Th2KTe3 [P-3m1] by ML-r2SCAN meta-GGA -> highest plasma frequency 3.39 eV
Co2BaSi2 [I4/mmm] by ML-r2SCAN meta-GGA -> highest plasma frequency 3.63 eV
Au7Ag7GaAl2 [I-4m2] by ML-r2SCAN meta-GGA -> highest plasma frequency 6.75 eV
Ni4SrAs3 [P4/mmm] by ML-r2SCAN meta-GGA -> highest plasma frequency 5.00 eV
Pt4Sc3Ge4 [Pmmm] by ML-r2SCAN meta-GGA -> highest plasma frequency 3.21 eV
Ti5GaSi2 [I4/mcm] by ML-r2SCAN meta-GGA -> highest plasma frequency 2.60 eV
FeRhNiZr [P4mm] by ML-r2SCAN meta-GGA -> highest plasma frequency 4.13 eV
Mg3Ir4MnY2 [P-4m2] by ML-r2SCAN meta-GGA -> highest plasma frequency 2.94 eV
GdGe2Au [R-3m] by ML-r2SCAN meta-GGA -> highest plasma frequency 3.64 eV
ZrHfB2 [Amm2] by ML-r2SCAN meta-GGA -> highest plasma frequency 6.78 eV
Sc3NiZn2 [Cmmm] by ML-r2SCAN meta-GGA -> highest plasma frequency 4.66 eV
Ac3PN5 [I4/mcm] by ML-r2SCAN meta-GGA -> highest plasma frequency 2.03 eV